These notes report only estimates from a machine-learned model of what the named methods would give, not calculations or measurements. Some random noise has been added.

The surrogate r2SCAN result for the segregation energy (dopant energy at the best interface site minus that inside the semiconductor) of the Co interstitial at the PtGa2/Si(111) interface (remark: an idealized interface) is about -1.8 eV.
The surrogate HSE06 prediction for the defect-pair binding energy of a single Ti interstitial directly beside the Ba-on-B substitution in BAs (remark: all defects neutral) is about 2.37 eV.
Estimated interstitial detachment energy (cost of moving the added interstitial far from the cluster, all species neutral) for Ge (Fd-3m) containing the F_i defect attached to a cluster of two Bi substituted next to a vacancy (surrogate HSE06): 1.80 eV.
For the defect-defect binding energy for α-Al2O3 with the Ga-on-Al substitution sitting right next to a single Sc atom replacing Al (remark: all defects neutral), the surrogate HSE06 value is 0.7 eV.
Applied to one B atom in place of a host Ge atom at the Ru/Ge(001) interface (remark: an idealized interface), surrogate r2SCAN gives the segregation energy per dopant atom as -0.5 eV.
The predicted relaxed work of adhesion for Au(111) on rock salt-type BaO(001) with O impurities at 4.7e14 cm⁻² where the two meet (remark: this method failed a lab check: a work of adhesion's change between two substrates), using surrogate r2SCAN+rVV10, is 0.7 J/m2.
The surrogate r2SCAN relaxed work of separation (cost per unit area of detaching the film, with the impurity on the more favourable face) for LaAlO3(10-14) (rhombohedral perovskite structure) coated with Ag(111), with an amount of Cl equivalent to 1/3 ML at the boundary (remark: not checked against measurements) is 0.4 J/m².
The value we adopt for the surrogate HSE06 association energy (energy released on pairing, with all species neutral) of a complex of one Co atom in place of a host C atom and the Zr_i defect at nearest-neighbour separation in C is 6.9 eV.
